Neural-network predictions for real and hypothetical materials (not first-principles results):

a La$_3$Zr/HfO$_2$ stack was studied in ML-DFT (r2SCAN) (remark: a learned potential made the glass; this method failed a lab check), where its effective work function equals 3.30 eV.